Ca3 In4 Si4(001) slab [#71]; ML-r2SCAN; work function φ 3.74 eV
potassium nickel uranium sulfide (K2Ni2US4) [#12], (001) surface plane; ML-r²SCAN+rVV10; work function φ 1.72 eV
intermetallic RhPt2Be3(01-11) slab [#164]; ML-r2SCAN; work function φ 4.68 eV
Zn2Ni19P4W [P-1], (111) surface; ML-r2SCAN; work function φ 4.74 eV